Approximate values from a learned model for known or invented materials (not calculations)

ML-r2SCAN+rVV10 with HSE06 band edges run on BaGeSe3 (space group No. 14), As substitutional on Se (remark: further charges may be stable) finished: acceptor ionization energy (0/-1) = 1.01 eV
ML-r2SCAN with HSE06 band edges run on Na2Y(CO3)F3 (space group No. 61), antisite O on the F sublattice (remark: further charges may be stable) finished: acceptor ionization energy (0/-1) = 2.53 eV
ML-r2SCAN+rVV10 with HSE06 band edges run on silicon diphosphide (SiP2) (space group No. 55), Ge substitutional on P (remark: further charges may be stable) finished: acceptor ionization energy (0/-1) = 0.89 eV
ML-DD-RSH-CAM run on silver orthosilicate (Ag4SiO4) (space group No. 86), N substitutional on O (remark: further charges may be stable) finished: acceptor ionization energy (0/-1) = 1.64 eV
ML-r2SCAN+rVV10 with HSE06 band edges run on AgMg2AlTe4 (space group No. 121), Li substitutional on Mg (remark: further charges may be stable) finished: acceptor ionization energy (0/-1) = 0.36 eV
ML-r2SCAN with HSE06 band edges run on Cu2GaAlO4 (space group No. 164), H in an interstitial position (remark: further charges may be stable) finished: acceptor ionization energy (0/-1) = 2.40 eV
ML-DD-RSH-CAM run on double perovskite barium indium niobate, N substitutional on O (remark: further charges may be stable) finished: acceptor ionization energy (0/-1) = 2.60 eV
ML-r2SCAN with HSE06 band edges run on yttrium fluoroselenide (YSeF) (space group No. 11), S substitutional on F (remark: further charges may be stable) finished: acceptor ionization energy (0/-1) = 0.89 eV
ML-HSE run on Ca3ZrSi2O9 (space group P21/c), Nd on Ca's site (remark: further charges may be stable; 4f levels left out) finished: acceptor ionization energy (0/-1) = 5.92 eV
ML-HSE run on CdZnS2 (space group No. 115), antisite Zn on the S sublattice (remark: further charges may be stable) finished: acceptor ionization energy (0/-1) = 2.59 eV
ML-r2SCAN with HSE06 band edges run on LaVO4 (space group I41/a), interstitial V (remark: further charges may be stable) finished: acceptor ionization energy (0/-1) = 3.89 eV
ML-DD-RSH-CAM run on Sr3(LaO3)P (space group No. 194), antisite O on the P sublattice (remark: further charges may be stable) finished: acceptor ionization energy (0/-1) = 2.20 eV
ML-r2SCAN with HSE06 band edges run on Ta2FePtSn2 (space group I-42d), Zr on Sn's site (remark: further charges may be stable) finished: acceptor ionization energy (0/-1) = 0.98 eV
ML-r2SCAN with HSE06 band edges run on Hf2N2S (space group No. 164), Ti substitutional on Hf (remark: further charges may be stable) finished: acceptor ionization energy (0/-1) = 1.76 eV
ML-r2SCAN with HSE06 band edges run on α-cadmium diphosphide, O substitutional on P (remark: further charges may be stable) finished: acceptor ionization energy (0/-1) = 1.15 eV
ML-r2SCAN with HSE06 band edges run on germanium disulfide (GeS2) (space group No. 122), O substitutional on S (remark: further charges may be stable) finished: acceptor ionization energy (0/-1) = 3.12 eV
ML-DD-RSH-CAM run on HfZrW4O16 (space group No. 19), antisite W on the Hf sublattice (remark: further charges may be stable) finished: acceptor ionization energy (0/-1) = 4.77 eV
ML-r2SCAN with HSE06 band edges run on Sr3MgPtO6 (space group R-3c), Fe on Mg's site (remark: further charges may be stable) finished: acceptor ionization energy (0/-1) = 3.76 eV
ML-r2SCAN with HSE06 band edges run on Na4WS5 (space group No. 2), Nb substitutional on W (remark: further charges may be stable) finished: acceptor ionization energy (0/-1) = 0.75 eV
ML-r2SCAN with HSE06 band edges run on ScAl7N8 (space group Cm), Mn on Sc's site (remark: further charges may be stable) finished: acceptor ionization energy (0/-1) = 2.95 eV
ML-r2SCAN+rVV10 with HSE06 band edges run on Dy2MgS4 (space group No. 36), Au substitutional on Mg (remark: further charges may be stable; 4f levels left out) finished: acceptor ionization energy (0/-1) = 1.09 eV
ML-HSE run on BaCdV2O7 (space group No. 62), Zn substitutional on vanadium (remark: further charges may be stable) finished: acceptor ionization energy (0/-1) = 2.38 eV
ML-r2SCAN with HSE06 band edges run on calcium thioaluminate (CaAl2S4) (space group No. 70), antisite S on the Al sublattice (remark: further charges may be stable) finished: acceptor ionization energy (0/-1) = 1.88 eV
ML-r2SCAN+rVV10 with HSE06 band edges run on C6H3Cl2OSc (space group P21/c), Sc vacancy (remark: further charges may be stable) finished: acceptor ionization energy (0/-1) = 1.79 eV
ML-r2SCAN+rVV10 with HSE06 band edges run on Ba2Li3Ga3Te5Se3 (space group No. 9), Li vacancy (remark: further charges may be stable) finished: acceptor ionization energy (0/-1) = 0.36 eV
ML-r2SCAN+rVV10 with HSE06 band edges run on CdB4Sb4Se (space group R3m), Sb vacancy (remark: further charges may be stable) finished: acceptor ionization energy (0/-1) = 0.31 eV
ML-HSE run on Li4PbCu3F12 (space group No. 204), Cu vacancy (remark: further charges may be stable) finished: acceptor ionization energy (0/-1) = 1.24 eV
ML-r2SCAN with HSE06 band edges run on Mg3In2P4 (space group No. 15), antisite Mg on the In sublattice (remark: further charges may be stable) finished: acceptor ionization energy (0/-1) = 0.01 eV
ML-r2SCAN+rVV10 with HSE06 band edges run on ZnSnSbAs (space group No. 9), Al substitutional on Sn (remark: further charges may be stable) finished: acceptor ionization energy (0/-1) = 0.01 eV
ML-HSE run on Na3Sn2ClF6 (space group No. 167), F vacancy (remark: further charges may be stable) finished: acceptor ionization energy (0/-1) = 3.51 eV
ML-HSE run on YInO2Se (space group P21/m), O on Se's site (remark: further charges may be stable) finished: acceptor ionization energy (0/-1) = 2.47 eV
ML-DD-RSH-CAM run on strontium zirconate (SrZrO3) (space group No. 2), interstitial O (remark: further charges may be stable) finished: acceptor ionization energy (0/-1) = 3.61 eV